Surrogate-model predictions

[ML-estimated HSE06] monoclinic HfO2 [P21/c], complex of La occupying one Hf site and Ni substituting for Hf at nearest-neighbour separation (remark: shallow levels aren't counted): depth of the 0/-1 level below the CBM = 4.45 eV